Machine-learning estimates, not calculations

Within estimated HSE06, a selenium-on-carbon substitution next to a phosphorus-on-silicon substitution in 4H-SiC is found to have a binding energy (positive if they attract) (P_Si(+1) + Se_C(0) → P_Si–Se_C(+1)) of 0.98 eV. Within ML-estimated HSE06, a silicon-on-aluminum substitution next to a phosphorus-on-aluminum substitution in alpha-Al2O3 is found to have a binding energy (positive if they attract) (Fermi level at the conduction band's bottom) of 0.59 eV. Within surrogate HSE06, an oxygen vacancy defect next to a carbon-on-lanthanum substitution in hexagonal La2O3 (P-3m1) is found to have a binding energy (positive if they attract) (Fermi level at the conduction band's bottom) of 0.73 eV. A tantalum-on-indium substitution next to a cadmium-on-indium substitution in InP was studied in ML-HSE06, where its binding energy (positive if they attract) (Fermi level at mid-gap) equals 0.61 eV. A silicon-on-oxygen substitution next to a lanthanum-on-gallium substitution in monoclinic Ga2O3 was studied in surrogate HSE06, where its binding energy (positive if they attract) (La_Ga(0) + Si_O(+1) → La_Ga–Si_O(+1)) equals 0.62 eV. Within ML-predicted HSE06, a lanthanum-on-indium substitution next to a silver-on-gallium substitution in InGaZnO4 (P2/m) (chemically ordered alloy) is found to have a binding energy (positive if they attract) (Fermi level at the conduction band's bottom) of 0.09 eV. Ta on Hf's site next to interstitial Mn in monoclinic HfO2 (P21/c) was studied in ML-predicted HSE06, where its binding energy (positive if they attract) (Ta_Hf(+1) + Mn_i(0) → Ta_Hf–Mn_i(+1)) equals 0.22 eV. A zirconium-on-silicon substitution next to an yttrium-on-silicon substitution in α-quartz SiO2 was studied in ML-predicted HSE06, where its binding energy (positive if they attract) (Y_Si(-1) + Zr_Si(0) → Y_Si–Zr_Si(-1)) equals -0.08 eV. Within estimated HSE06, a lanthanum-on-zirconium substitution next to a beryllium-on-hafnium substitution in ordered Hf0.5Zr0.5O2 (Pc) (chemically ordered alloy) is found to have a binding energy (positive if they attract) (Be_Hf(+1) + La_Zr(0) → Be_Hf–La_Zr(+1)) of 1.68 eV. A silicon vacancy defect next to a gallium-on-nitrogen substitution in beta-Si3N4 was studied in surrogate HSE06, where its binding energy (positive if they attract) (Ga_N(0) + v_Si(-2) → Ga_N–v_Si(-2)) equals 5.36 eV. Within ML-estimated HSE06, an interstitial vanadium atom next to an interstitial manganese atom in Ge is found to have a binding energy (positive if they attract) (Fermi level at mid-gap) of 0.73 eV. An interstitial nitrogen atom next to an interstitial chromium atom in Si was studied in estimated HSE06, where its binding energy (positive if they attract) (between neutral defects) equals 2.17 eV.